In place of calculations or measurements, all entries below give a machine-learned model's estimate of what the named method would yield. Some random noise has been added.

Turning to Ru(0001) on HfO2(-111) (baddeleyite structure) with 6.9 atoms/nm² of O where the two meet (remark: this method failed a lab check: a work of adhesion's change between two substrates), the ML-estimated r2SCAN+rVV10 work of separation after relaxation amounts to about 1.5 J m⁻².
Result for F at an interstitial site at an interface site in the a-Ta0.7Ga0.3O2.2/Si(100) stack (remark: an idealized interface; a learned potential made the glass), ML-estimated r2SCAN meta-GGA level, interface segregation energy (lowest-energy interface site minus semiconductor bulk site): about -1.1 eV.
The binding energy Eb for neutral pair from neutral constituents (energy released on pairing) that ML-estimated HSE06 hybrid DFT assigns to a Si dopant on a Ce site next to Al at an interstitial site in fluorite CeO2 is about 2.9 eV.
Question: For one Te atom in place of a host Se atom directly beside a single Ta adatom in 1L-WSe2, what is the pair stabilization energy (energy saved by combining two neutral defects into a neutral complex) in ML-estimated HSE06 hybrid DFT? Answer: -1.7 eV.
